compound & method & remark & electron barrier [eV] \\
\hline
PtIn2/GaP(100) stack & ML-r2SCAN with HSE06 band edges & this method failed a lab check & 1.39 \\
TaRh3/CdTe(001) stack & ML-r2SCAN with HSE06 band edges & this method failed a lab check & 0.60 \\
RhBi2/AlGaN2(10-10) stack & ML-r2SCAN with HSE06 band edges & this method failed a lab check & 2.15 \\
RhSn2 on InAlAs2(110) & ML-r2SCAN with HSE06 band edges & this method failed a lab check & 0.62 \\
Co2Si/Si(100) stack, with interfacial Ge & ML-r2SCAN with HSE06 band edges & this method failed a lab check & 0.59 \\
Au2Ga/BAs(001) stack & ML-r2SCAN with HSE06 band edges & this method failed a lab check & 1.37 \\
YCu2 on diamond(001) & ML-r2SCAN with HSE06 band edges & this method failed a lab check & 4.33 \\
HfGe/ZnO(10-10) stack & ML-r2SCAN with HSE06 band edges & this method failed a lab check & -0.30 \\
Au2Pb on 3C-SiC(110) & ML-r2SCAN with HSE06 band edges & this method failed a lab check & 0.52 \\
Mo3Ga/GaN(000-1) stack & ML-r2SCAN with HSE06 band edges & this method failed a lab check & 1.02 \\
LaPb3/Si(111) stack, with interfacial Sc & ML-r2SCAN with HSE06 band edges & this method failed a lab check & 0.33 \\
Re3B on GaP(001) & ML-r2SCAN with HSE06 band edges & this method failed a lab check & 1.13 \\
ErZn12/Si(111) stack, with interfacial Sn & ML-r2SCAN with HSE06 band edges & this method failed a lab check; 4f levels left out & 0.46 \\
WN/3C-SiC(100) stack & ML-r2SCAN with HSE06 band edges & this method failed a lab check & 0.19 \\
ZrZn/GaN(0001) stack & ML-r2SCAN with HSE06 band edges & this method failed a lab check & 0.73 \\
Rh2Sn on Si(001), with segregated Hf & ML-r2SCAN with HSE06 band edges & this method failed a lab check & 0.59 \\
Fe5Si3/Ge(111) stack & ML-r2SCAN with HSE06 band edges & this method failed a lab check & 0.59 \\
Ag3In/c-BN(110) stack & ML-r2SCAN with HSE06 band edges & this method failed a lab check & 1.98 \\
TiFe on GaAs(110) & ML-r2SCAN with HSE06 band edges & this method failed a lab check & 0.40 \\
WRh3/GaP(110) stack & ML-r2SCAN with HSE06 band edges & this method failed a lab check & 1.23 \\
Ti2Pd3/AlSb(110) stack & ML-r2SCAN with HSE06 band edges & this method failed a lab check & 0.91 \\
HfNi2Ga/SiGe(100) stack & ML-r2SCAN with HSE06 band edges & this method failed a lab check & 0.57 \\
Ta2C on InAs(001) & ML-r2SCAN with HSE06 band edges & this method failed a lab check & -0.44 \\
Lu5Si3/GaN(000-1) stack & ML-r2SCAN with HSE06 band edges & this method failed a lab check & 0.39 \\
Ni2Ge/O-terminated diamond(100) stack & ML-r2SCAN with HSE06 band edges & this method failed a lab check & 3.02 \\
Pd3P/Si(111) stack, with interfacial Ga & ML-r2SCAN with HSE06 band edges & this method failed a lab check & 0.63 \\
Ti2N on F-terminated diamond(110) & ML-r2SCAN with HSE06 band edges & this method failed a lab check & 1.20 \\
Hf3Si2/BP(110) stack & ML-r2SCAN with HSE06 band edges & this method failed a lab check & 1.23 \\
ScCu2Ga/diamond(111) stack & ML-r2SCAN with HSE06 band edges & this method failed a lab check & 4.09 \\
CaAu5/Si(110) stack, with interfacial F & ML-r2SCAN with HSE06 band edges & this method failed a lab check & 0.64 \\
PdSb2/AlGaN2(10-10) stack & ML-r2SCAN with HSE06 band edges & this method failed a lab check & 1.97 \\
LaPt2/N-terminated diamond(110) stack & ML-r2SCAN with HSE06 band edges & this method failed a lab check & 2.67 \\